Machine-learning estimates, not calculations

At the surrogate r2SCAN+rVV10 level, ScNbO₄(010) deposited on BeSiN₂(010) shows an interface separation energy of 2.66 J/m². At the surrogate r2SCAN+rVV10 level, Si(110) deposited on Ca₃AsN(100) shows an interface separation energy of 1.69 J/m².